LuAl₂SiRh₄ [Pmmm] by ML-r²SCAN → Debye characteristic temperature 404 K
Ti2CoIr [Fm-3m] by ML-r²SCAN → ε″ (interband, 5 eV) 12.9